ML-r²SCAN gives Rb3ZrH8 [I-42m] an electron mass (along c) of 2.3 m_e.
ML-r²SCAN with spin–orbit coupling gives CsMgHF2 [P2/m] a conduction spin splitting of 0 meV.
ML-r²SCAN+U predicts that Hg2V3O8 [P1] has a log moment slope with log volume of 0.1.
ML-r²SCAN predicts that Mg7InZr2As2 [C2/m] has a width of hyperbolic range of 0.00 eV.
ML-r²SCAN+rVV10 predicts that Cs3Nd2I9 [R-3c] has a zero point energy of 13 meV/atom.
ML-r²SCAN predicts that Sc2Ir5InAs2 [P4/mbm] has an interband ε2 (1.25 eV) of 25.
ML-r²SCAN predicts that Sr2Ca(PO4)2 [P2/m] has a r2SCAN gap without the coupling of 6.0 eV.
ML-r²SCAN predicts that NaRhAs2 [Pnma] has a width of hyperbolic range of 0.00 eV.